Task: estimate the ML-DFT-r2SCAN result for largely disordered HfIr on amorphous Al2O3 with 2 O/nm² between them (remark: a learned potential made the glass).
Answer: unrelaxed work of separation 3.8 J/m²

Task: estimate the ML-r2SCAN+rVV10 result for a film of TiN(001) on Sc-terminated ScB$_{2}$(0001) (aluminium diboride type) (remark: this method failed a lab check).
Answer: work of separation 2.3 J/m²

Q: What does ML-DFT-r2SCAN give for a single rhodium impurity atom in gamma-nickel?
A: The heat of solution from its element is 0.2 eV.

Task: estimate the ML-DFT-r2SCAN result for a dilute Hf solute in Mn (P63/mmc).
Answer: heat of solution from its element 0.0 eV

Task: estimate the ML model of the study of adsorption in HSE06 (starting from r2SCAN+rVV10's structures) result for the (100) surface plane of SnAs$_{2}$MoO$_{10}$ (P4/n, no. 85).
Answer: adsorption energy of CO by HSE06 -0.4 eV

Task: estimate the ML-r2SCAN+U result for Co$_{3}$Se$_{4}$O$_{10}$Br$_{2}$ (C2/m, no. 12) (remark: without LO-TO splitting).
Answer: top optical phonon 861 cm-1

Q: What does ML-r2SCAN+U and HSE06 give for rhombohedral CaCoCu₂BiF₁₁ (No. 160)?
A: The static permittivity is 10.

Q: What does ML-r2SCAN with HSE06 band edges give for a cobalt-for-magnesium substitution in barium magnesium tungstate (Ba$_{2}$MgWO$_{6}$) (Fm$\bar{3}$m, no. 225) (remark: further charges may be stable)?
A: The transition level above valence band (0/-1) is 3.8 eV.

Q: What does ML-r2SCAN+rVV10 with HSE06 band edges give for single-layer SnSe contacted by TaSe$_{2}$ (remark: this method failed a lab check)?
A: The electron barrier is 1.6 eV.

Q: What does ML-r2SCAN+rVV10 give for orthorhombic PbCl$_{2}$(001) on a cubic Si(100) substrate, coincidence cell 2 (remark: this method failed a lab check)?
A: The work of separation is 0.7 J/m².

Q: What does ML-DFT-r2SCAN give for FeNiSi$_{4}$ (P4/mcc, no. 124)?
A: The estimated band gap is 0.0 eV.

Task: estimate the ML-DFT-r2SCAN result for Al$_{16}$As$_{14}$CN (I4$_{1}$/amd, no. 141).
Answer: bulk modulus 84 GPa

Task: estimate the ML-DFT-r2SCAN result for the (12-33) surface of Fe7Pd2 (P-3m1).
Answer: surface energy 2.2 J/m2

Q: What does ML-DFT-r2SCAN give for the (010) surface of LaNi2As4 (Fddd)?
A: The surface energy is 0.8 J/m2.

Q: What does ML-r2SCAN+rVV10 with HSE06 band edges give for the tetragonal MoO$_{2}$(100)/orthorhombic ScAlN$_{2}$(010) [wurtzite (10-10)] interface (remark: this method failed a lab check)?
A: The electron barrier is 2.9 eV.

Q: What does ML-DFT-r2SCAN give for an amorphous SiO$_{2}$–HfO$_{2}$ dielectric stack whose bismuth oxide interlayer contains 3.6×10¹⁴ cations per square centimetre (remark: a learned potential made the glass; this method failed a lab check; the HfO2 is largely crystalline)?
A: The threshold shift is -0.72 V.